Surrogate-model predictions

{"formula": "monoclinic HfO2", "case": "vacancy–Ag complex (V_O–Ag_Hf)", "xc": "surrogate HSE06", "remark": "shallow levels aren't counted", "(0/-) CTL above the VBM [eV]": 1.53}
{"formula": "ZrO2", "sg": "P4_2/nmc", "case": "interstitial Mo diffusion, tetragonal, q = +2", "xc": "estimated r²SCAN", "migration barrier [eV]": 2.24}
{"formula": "ceria (CeO2)", "case": "Zn–Ca complex (Zn_Ce–Ca_Ce)", "xc": "ML-estimated HSE06", "remark": "shallow levels aren't counted", "(-/2-) CTL above the VBM [eV]": 1.18}
{"formula": "Si", "case": "Pd–B complex (Pd_Si–B_Si)", "xc": "ML-estimated HSE06", "remark": "shallow levels aren't counted", "(+/0) CTL below the CBM [eV]": 0.83}
{"formula": "HfZrO4", "sg": "Pc", "case": "Si–Fe complex (Si_Hf–Fe_Zr), an ordered alloy", "xc": "ML-estimated HSE06", "remark": "shallow levels aren't counted", "(2-/3-) CTL above the VBM [eV]": 5.2}
{"formula": "GaAs", "case": "Sn–Re complex (Sn_Ga–Re_Ga)", "xc": "estimated HSE06", "remark": "shallow levels aren't counted", "(2+/+) CTL above the VBM [eV]": 0.36}
{"formula": "GaSb", "case": "Cu–Si complex (Cu_i–Si_Sb)", "xc": "ML-predicted HSE06", "binding energy Eb (energy released on pairing) for Fermi energy at the conduction band edge [eV]": 0.39}
{"formula": "C", "sg": "Fd-3m", "case": "V_C-mediated Sr_C diffusion, diamond-cubic, q = +2", "xc": "surrogate r²SCAN", "migration barrier [eV]": 8.56}
{"formula": "2H-WSe2", "sg": "P6_3/mmc", "case": "N–La complex (N_Se–La_W)", "xc": "estimated HSE06", "binding energy Eb (energy released on pairing) for La_W′ + N_Se′ -> (La_W–N_Se)′′ [eV]": 0.18}
{"formula": "TiO2", "sg": "P4_2/mnm", "case": "interstitial Ru diffusion, rutile, q = 0", "xc": "surrogate r²SCAN", "migration barrier [eV]": 1.32}
{"formula": "LiTaO3", "sg": "R3c", "case": "interstitial Sb diffusion, rhombohedral, q = +3", "xc": "surrogate r²SCAN", "migration barrier [eV]": 2.01}
{"formula": "TiC", "sg": "Fm-3m", "case": "V_Ti-mediated Ta_Ti diffusion, rock-salt", "xc": "surrogate r²SCAN", "migration barrier [eV]": 5.65}
{"formula": "β-Ga2O3", "sg": "C2/m", "case": "Zr–Mo complex (Zr_Ga–Mo_Ga)", "xc": "estimated HSE06", "remark": "shallow levels aren't counted", "(3+/2+) CTL above the VBM [eV]": 1.7}
{"formula": "InP", "case": "Ga–Be complex (Ga_P–Be_In)", "xc": "estimated HSE06", "binding energy Eb (energy released on pairing) for Be_In′ + Ga_P^{••} -> (Be_In–Ga_P)^{•} [eV]": 1.33}
{"formula": "zircon (ZrSiO4)", "case": "Ni–Fe complex (Ni_Zr–Fe_Si)", "xc": "ML-HSE06", "binding energy Eb (energy released on pairing) for neutral pair from neutral constituents [eV]": 0.73}
{"formula": "2H-MoS2", "sg": "P63/mmc", "case": "Ga on Mo's site next to interstitial N", "xc": "ML-predicted HSE06", "remark": "shallow levels aren't counted", "(0/-) CTL above the VBM [eV]": 0.23}